Predictions of a model fitted to DFT for materials that may not exist (not first-principles results)

With ML-r2SCAN, we obtain for Au2 In1 Mg2 (P-3m1) a C11 of 121 GPa.

With ML-r2SCAN, we obtain for Au2 La1 Ti2 (P4/nmm) a C11 of 145 GPa.

Calculations on Hf1 Mo4 Nb5 (R-3m) with ML-r2SCAN yield a C11 of 305 GPa.

With ML-r2SCAN, we obtain for Ca2 Co4 Ge3 Mg1 (P-4m2) a C11 of 140 GPa.

With ML-r2SCAN, we obtain for In2 S6 Ta3 (R32) a C11 of 145 GPa.

Calculations on Au6 Ge2 La1 Zr1 (P63/m) with ML-r2SCAN yield a C11 of 161 GPa.

Calculations on Ag1 Ga2 Ti1 (P4/mmm) with ML-r2SCAN yield a C11 of 175 GPa.

With ML-r2SCAN, we obtain for F12 K4 Na1 Zn3 (Im-3m) a C11 of 111 GPa.

With ML-r²SCAN+rVV10, we obtain for As1 Mg3 P2 Y1 (P-3m1) a C11 of 137 GPa.

Calculations on Ba1 O5 Pt1 Sm2 (P4/mbm) with ML-r2SCAN yield a C11 of 221 GPa.

Calculations on O7 Sm3 V1 (Amm2) with ML-r2SCAN yield a C11 of 203 GPa.

Calculations on VFe3Al4 (I4/mmm) with ML-r2SCAN yield a C11 of 224 GPa.

Calculations on BaCaC2O2 (C2/c) with ML-r²SCAN+rVV10 yield a C11 of 124 GPa.

Calculations on Hf1 Mn1 Rh4 Zn2 (P4/mmm) with ML-r2SCAN yield a C11 of 317 GPa.

Calculations on Bi1 Ge1 O6 Ta1 (P42nm) with ML-r2SCAN yield a C11 of 257 GPa.

Calculations on B2 Ni1 Pt1 Ti3 Y1 (R3m) with ML-r2SCAN yield a C11 of 284 GPa.